Estimated by a model fitted to DFT

* cubic yttrium oxide in No. 206, P_Y-In_Y complex: estimated HSE06 (remark: shallow levels aren't counted) (3-/4-) level's depth below the conduction band minimum 0.17 eV
* cubic scandium oxide in No. 206, Sc_O-Hf_Sc complex: ML-predicted HSE06 (remark: shallow levels aren't counted) (4+/2+) level relative to the valence band maximum 3.12 eV
* bromellite (BeO), Ag on Be's site next to Ca on Be's site: surrogate HSE06 association energy for (Ag_Be-Ca_Be)′ formed from Ag_Be′ + Ca_Be^{×} (> 0 is attractive) 0.17 eV
* molybdenite (molybdenum disulfide) in No. 194, Si_Mo-Si_Mo complex: ML-estimated HSE06 association energy for (Si_Mo-Si_Mo)′′′ formed from Si_Mo′′ + Si_Mo′ (> 0 is attractive) -0.34 eV
* m-hafnium oxide, Se_O-Ba_Hf complex: ML-HSE06 (remark: shallow levels aren't counted) (2+/0) level relative to the valence band maximum 2.06 eV
* zinc-blende boron arsenide, interstitial Pd (Pd_i) diffusion, neutral: ML-r²SCAN migration barrier 1.04 eV
* low quartz (silica), Te_O-As_Si complex: ML-HSE06 association energy for neutral pair from neutral constituents (> 0 is attractive) 1.45 eV
* MgO in Fm-3m, Be on Mg's site next to Nb on Mg's site: estimated HSE06 association energy for (Be_Mg-Nb_Mg)^{×} formed from Be_Mg^{×} + Nb_Mg^{×} (> 0 is attractive) 0.48 eV
* β-silicon nitride, Be_i-C_Si complex: ML-estimated HSE06 (remark: shallow levels aren't counted) (2+/+) level relative to the valence band maximum 2.2 eV
* α-tin monoxide, H_i-Si_Sn complex: ML-predicted HSE06 association energy for (Si_Sn-H_i)^{•} formed from Si_Sn^{×} + H_i^{•} (> 0 is attractive) 0.44 eV
* rock-salt zirconium nitride, N-vacancy-assisted migration of N-site Si: ML-estimated r²SCAN migration barrier 4.47 eV
* hexagonal lanthanum oxide in No. 164, Li_i-Hf_La complex: ML-predicted HSE06 (remark: shallow levels aren't counted) (0/-) level's depth below the conduction band minimum 0.19 eV
* 2H-tungsten diselenide, Te_Se-P_W complex: estimated HSE06 (remark: shallow levels aren't counted) (+/0) level relative to the valence band maximum 0.12 eV
* monoclinic ordered Hf0.5Zr0.5O2 in No. 7, Co_i-Li_Hf complex, atomically ordered alloy: surrogate HSE06 association energy for Fermi level at the host's own trapped hole's level (> 0 is attractive) 1.21 eV
* baddeleyite (zirconia), Y_Zr-Mo_Zr complex: ML-estimated HSE06 association energy for (Mo_Zr-Y_Zr)′ formed from Mo_Zr^{×} + Y_Zr′ (> 0 is attractive) 0.09 eV
* rutile titanium dioxide in No. 136, S_O-Cu_Ti complex: estimated HSE06 association energy for (Cu_Ti-S_O)^{•••••••} formed from Cu_Ti′ + S_O^{••••••••} (> 0 is attractive) 1.52 eV
* w-aluminum nitride, La_Al-Fe_Al complex: ML-predicted HSE06 (remark: shallow levels aren't counted) (2+/+) level relative to the valence band maximum 0.06 eV
* zinc-blende ZnTe, interstitial P (P_i) diffusion, -1 charge state: ML-estimated r²SCAN migration barrier 0.67 eV
* zinc-blende GaAs in F-43m, K on Ga's site next to Re on Ga's site: ML-predicted HSE06 (remark: shallow levels aren't counted) (0/-) level relative to the valence band maximum 0.76 eV
* SiGe in F-43m, Re migration by the interstitial mechanism, ordered zinc-blende, charge +3: ML-r²SCAN migration barrier 1.57 eV
* rutile tin dioxide, Sn-vacancy-assisted migration of Sn-site Mn, -1 charge state: estimated HSE06 migration barrier 3.37 eV
* cubic boron nitride, Co_i-Hf_B complex: ML-predicted HSE06 association energy for neutral pair from neutral constituents (> 0 is attractive) 2.05 eV
* diamond-cubic Ge in Fd-3m, S on Ge's site next to Ti on Ge's site: estimated HSE06 (remark: shallow levels aren't counted) (+/0) level relative to the valence band maximum 0.28 eV
* theta-alumina in No. 12, Nb_Al-F_O complex: ML-predicted HSE06 association energy for p-type limit, E_F = E_v (> 0 is attractive) -1.14 eV
* diamond (carbon), H_i-Fe_i complex: estimated HSE06 association energy for (Fe_i-H_i)^{•} formed from Fe_i^{•} + H_i^{×} (> 0 is attractive) 1.93 eV
* B4 zinc oxide, Na_i-P_O complex: ML-predicted HSE06 association energy for (P_O-Na_i)^{•} formed from P_O^{×} + Na_i^{•} (> 0 is attractive) 0.29 eV
* zircon (ZrSiO4), Ca_Zr-Al_Si complex: ML-estimated HSE06 association energy for neutral pair from neutral constituents (> 0 is attractive) 0.52 eV
* 3C-silicon carbide in No. 216, Ge_Si-B_Si complex: estimated HSE06 association energy for (B_Si-Ge_Si)′ formed from B_Si′ + Ge_Si^{×} (> 0 is attractive) 0 eV
* zinc-blende aluminum arsenide, Na_i-Sn_Al complex: estimated HSE06 (remark: shallow levels aren't counted) (2+/0) level relative to the valence band maximum 1.87 eV
* zinc-blende indium phosphide in No. 216, Cl_i-Ta_In complex: ML-HSE06 association energy for (Ta_In-Cl_i)^{•••} formed from Ta_In^{••} + Cl_i^{•} (> 0 is attractive) -0.27 eV
* monoclinic IGZO in No. 10, Ge_In-Be_Zn complex, atomically ordered alloy: ML-estimated HSE06 association energy for E_F = E_v + E_g/2 (> 0 is attractive) -0.01 eV
* cubic zinc sulfide, N_i-Sc_Zn complex: ML-estimated HSE06 association energy for neutral pair from neutral constituents (> 0 is attractive) 2.89 eV